Output of a DFT surrogate for real and hypothetical materials (not simulated directly)

Ag₂Ni(CO₃)₂ (R3̄), at 300 K / ML-r2SCAN meta-GGA / isotopically pure lattice thermal conductivity: 1.49 W m-1 K-1
NaYSiS4 (P21), at 300 K / ML-r2SCAN meta-GGA / isotopically pure lattice thermal conductivity: 0.86 W m-1 K-1
AgBiS₂ (I4̄2d), at 300 K / ML-r2SCAN meta-GGA / isotopically pure lattice thermal conductivity: 0.50 W m-1 K-1
Pb4ZrTi3Se12 (I4mm), at 300 K / ML-r2SCAN meta-GGA / isotopically pure lattice thermal conductivity: 0.69 W m-1 K-1
Bi₂Mg₈Te₅ (P3m1) / ML-r2SCAN meta-GGA / isotropic average of the lattice thermal conductivity tensor at 300 K without isotopic disorder (phonon Boltzmann equation, r2SCAN meta-GGA): 2.21 W m-1 K-1
Rb3KTl2H6 (P-3m1), at 300 K / ML-r2SCAN meta-GGA / isotopically pure lattice thermal conductivity: 0.96 W m-1 K-1
Ba₂La₂O₅ (Pbam), at 300 K / ML-r2SCAN meta-GGA / isotopically pure lattice thermal conductivity: 1.64 W m-1 K-1
ordered Zn₀.₅Cd₀.₅S (P4̄) / ML-r²SCAN+rVV10 / isotropic average of the lattice thermal conductivity tensor at 300 K without isotopic disorder (phonon Boltzmann equation, r2SCAN meta-GGA): 10.8 W m-1 K-1
LiSr2CuN2 (P42/mnm), temperature: 300 / ML-r2SCAN meta-GGA / isotropic average of the lattice thermal conductivity tensor at 300 K without isotopic disorder (phonon Boltzmann equation, r2SCAN meta-GGA): 6.4 W m-1 K-1
MgGeN2 (Pmc21) / ML-r²SCAN+rVV10 / isotropic average of the lattice thermal conductivity tensor at 300 K without isotopic disorder (phonon Boltzmann equation, r2SCAN meta-GGA): 97 W m-1 K-1
TlCr₃Se₅ (C2/m), at 300 K / ML-r2SCAN meta-GGA / isotopically pure lattice thermal conductivity: 1.69 W m-1 K-1
Li₂ZnSiSe₄ (Pmmm) / ML-r2SCAN meta-GGA / isotropic average of the lattice thermal conductivity tensor at 300 K without isotopic disorder (phonon Boltzmann equation, r2SCAN meta-GGA): 4.4 W m-1 K-1
ThMgSbN (P4/nmm), temperature: 300 / ML-r2SCAN meta-GGA / isotropic average of the lattice thermal conductivity tensor at 300 K without isotopic disorder (phonon Boltzmann equation, r2SCAN meta-GGA): 7.2 W m-1 K-1
Ho₂TeSe₂ (P2₁) / ML-r²SCAN+rVV10 / isotropic average of the lattice thermal conductivity tensor at 300 K without isotopic disorder (phonon Boltzmann equation, r2SCAN meta-GGA): 2.34 W m-1 K-1
ordered GeSe₀.₂₅S₀.₇₅ (Pm) / ML-r2SCAN meta-GGA / isotropic average of the lattice thermal conductivity tensor at 300 K without isotopic disorder (phonon Boltzmann equation, r2SCAN meta-GGA): 3.7 W m-1 K-1
Ca2Mg2PuN4 (C2/m), at 300 K / ML-r2SCAN meta-GGA / isotopically pure lattice thermal conductivity: 6.7 W m-1 K-1
Bi₂ScGaO₆ (P2₁/c) / ML-r2SCAN meta-GGA / isotropic average of the lattice thermal conductivity tensor at 300 K without isotopic disorder (phonon Boltzmann equation, r2SCAN meta-GGA): 2.40 W m-1 K-1
RbGaTe₃Pb (C2/c), temperature: 300 / ML-r²SCAN+rVV10 / isotropic average of the lattice thermal conductivity tensor at 300 K without isotopic disorder (phonon Boltzmann equation, r2SCAN meta-GGA): 0.38 W m-1 K-1
ordered KTa₀.₅Nb₀.₅O₃ (Cm) / ML-r2SCAN meta-GGA / isotropic average of the lattice thermal conductivity tensor at 300 K without isotopic disorder (phonon Boltzmann equation, r2SCAN meta-GGA): 3.5 W m-1 K-1
LuGa₃O₆ (Pca2₁), at 300 K / ML-r2SCAN meta-GGA / isotopically pure lattice thermal conductivity: 3.13 W m-1 K-1
Cu3TaTe4 (Fmm2) / ML-r²SCAN+rVV10 / isotropic average of the lattice thermal conductivity tensor at 300 K without isotopic disorder (phonon Boltzmann equation, r2SCAN meta-GGA): 3.02 W m-1 K-1
Gd₈AuGa₇O₂₄ (P1̄), at 300 K / ML-r2SCAN meta-GGA / isotopically pure lattice thermal conductivity: 4.1 W m-1 K-1
SrCa₂AsI₅ (P4̄m2), temperature: 300 / ML-r²SCAN+rVV10 / isotropic average of the lattice thermal conductivity tensor at 300 K without isotopic disorder (phonon Boltzmann equation, r2SCAN meta-GGA): 0.54 W m-1 K-1
Sr₃GeO₅ (I4cm), at 300 K / ML-r2SCAN meta-GGA / isotopically pure lattice thermal conductivity: 1.51 W m-1 K-1
CuInSi₄P₄ (P1), at 300 K / ML-r²SCAN+rVV10 / isotopically pure lattice thermal conductivity: 14.3 W m-1 K-1
Ca₂Be₂P₂O₉ (C2/m), at 300 K / ML-r2SCAN meta-GGA / isotopically pure lattice thermal conductivity: 3.3 W m-1 K-1
MgIr₂S₄ (Fd3̄m), at 300 K / ML-r²SCAN+rVV10 / isotopically pure lattice thermal conductivity: 27.2 W m-1 K-1
Li₄Zn₄B₄S₃O₉ (Pc), at 300 K / ML-r²SCAN+rVV10 / isotopically pure lattice thermal conductivity: 4.6 W m-1 K-1
SrSmGaO4 (Pna21), at 300 K / ML-r2SCAN meta-GGA / isotopically pure lattice thermal conductivity: 2.57 W m-1 K-1
ZrMoSe₄ (P6̄m2), at 300 K / ML-r²SCAN+rVV10 / isotopically pure lattice thermal conductivity: 20.5 W m-1 K-1
Fr4K4MgZnP28 (Cmcm), temperature: 300 / ML-r2SCAN meta-GGA / isotropic average of the lattice thermal conductivity tensor at 300 K without isotopic disorder (phonon Boltzmann equation, r2SCAN meta-GGA): 0.34 W m-1 K-1
Sr₂Sc₂O₅ (C2/m), temperature: 300 / ML-r2SCAN meta-GGA / isotropic average of the lattice thermal conductivity tensor at 300 K without isotopic disorder (phonon Boltzmann equation, r2SCAN meta-GGA): 5.8 W m-1 K-1